a-Si0.61Al0.26Zr0.13O1.87 by ML-r²SCAN+rVV10 (remark: a learned potential made the glass) → ρ 2.75 g cm⁻³
a-Se0.72Te0.16Sn0.12 by ML-r²SCAN+rVV10 (remark: a learned potential made the glass) → ρ 4.72 g cm⁻³